crystal	method	Ec − EF at the interface [eV]
Au(001) on Na2O(111) (antifluorite structure)	ML-r2SCAN+rVV10 with HSE06 band edges	2.60
Ta₃N₅(011) (pseudobrookite structure) with a TiN(001) overlayer	ML-r2SCAN+rVV10 with HSE06 band edges	-0.01
CeO₂(110) (fluorite structure) with an Au(001) overlayer	ML-r2SCAN+rVV10 with HSE06 band edges	1.36
Ir(111) on In2O3(01−12) (corundum structure)	ML-r2SCAN+rVV10 with HSE06 band edges	0.17
Ag(001) on NaCl(110) (rock salt structure)	ML-r2SCAN+rVV10 with HSE06 band edges	2.62
Y₂SiO₅(001) (X2 oxyorthosilicate structure) with a NiAl(110) overlayer	ML-r2SCAN+rVV10 with HSE06 band edges	2.95
Zr-terminated CaZrO₃(010) (orthorhombic perovskite structure) with a Ce(001) overlayer	ML-r2SCAN+rVV10 with HSE06 band edges	1.04
Ca-terminated CaZrO₃(010) (orthorhombic perovskite structure) with an Au(001) overlayer	ML-r2SCAN+rVV10 with HSE06 band edges	2.83
Si₂N₂O(010) (sinoite structure) with a Ni(111) overlayer	ML-r2SCAN+rVV10 with HSE06 band edges	4.25
ZnTiO₃(101̄4) (ilmenite structure) with a CuPd(110) overlayer	ML-r2SCAN+rVV10 with HSE06 band edges	1.66
NaTaO₃(010) (orthorhombic perovskite structure) with an Ir(111) overlayer	ML-r2SCAN+rVV10 with HSE06 band edges	0.99
SiO₂(111) (α-cristobalite structure) with a CoAl(110) overlayer	ML-r2SCAN+rVV10 with HSE06 band edges	4.55
YVO₄(110) (zircon structure) with an Au(001) overlayer	ML-r2SCAN+rVV10 with HSE06 band edges	0.61
ZnWO₄(010) (wolframite structure) with a Cu(111) overlayer	ML-r2SCAN+rVV10 with HSE06 band edges	0.67
YAlO₃(001) (orthorhombic perovskite structure) with a Rh(001) overlayer	ML-r2SCAN+rVV10 with HSE06 band edges	3.89
Ga₂O₃(100) (β-gallia structure) with a NiAl(110) overlayer	ML-r2SCAN+rVV10 with HSE06 band edges	0.29
PbF₂(110) (fluorite structure) with a Pt(001) overlayer	ML-r2SCAN+rVV10 with HSE06 band edges	3.22
Ta₃N₅(110) (pseudobrookite structure) with a Cu(111) overlayer	ML-r2SCAN+rVV10 with HSE06 band edges	0.34
CaO(001) (rock salt structure) with a Re(0001) overlayer	ML-r2SCAN+rVV10 with HSE06 band edges	2.47
YAlO₃(100) (orthorhombic perovskite structure) with a Pt(001) overlayer	ML-r2SCAN+rVV10 with HSE06 band edges	4.04
Ir(001) on MgTiO3(0001) (ilmenite structure)	ML-r2SCAN+rVV10 with HSE06 band edges	2.65
In₂O₃(112̄0) (corundum structure) with a Sn(100) overlayer	ML-r2SCAN+rVV10 with HSE06 band edges	-0.65
Tl(0001) on TiO2-ended SrTiO3(001) (cubic perovskite structure)	ML-r2SCAN+rVV10 with HSE06 band edges	0.17
K(110) on TiO2-ended BaTiO3(001) (cubic perovskite structure)	ML-r2SCAN+rVV10 with HSE06 band edges	-0.26